Approximate values from a learned model for known or invented materials (not calculations).

ML-r2SCAN+rVV10 with HSE06 band edges gives the point defect N_{Te} in ordered Mg0.875Hg0.125Te in F-43m (remark: further charges may be stable) a (−/0) acceptor level above the valence band of 0.33 eV. ML-r2SCAN+rVV10 gives LiY2CdSn2Sb2 in P1 a bulk modulus K of 58 GPa. ML-r2SCAN+rVV10 gives non-crystalline Ge39Te38Se23 (remark: a learned potential made the glass) a density (d) of 5.05 g cm⁻³. ML-r2SCAN meta-GGA gives Ba2La2TiSi2O11 in P-1 a hole effective mass mp* of 6.7 m_e. ML-r2SCAN+rVV10 predicts that Cs2Cd6S7 in P4_2nm (remark: without LO-TO splitting) has a top zone-centre optical mode of 326 cm^-1. ML-r2SCAN+rVV10 with HSE06 band edges gives the TiNiSn(110) [F-43m]/Ba2BiSbO6(01-12) [R-3] heterointerface a valence band offset Ev(TiNiSn) − Ev(Ba2BiSbO6) of 1.23 eV. ML-r2SCAN meta-GGA predicts that AgGaCo4Se8 in F-43m has a hole effective mass mp* of 2.85 m_e. an ML model of an optimally tuned hybrid with spin-orbit coupling predicts that SiGe2Te3O3 in Cc has an estimated Eg of 1.98 eV.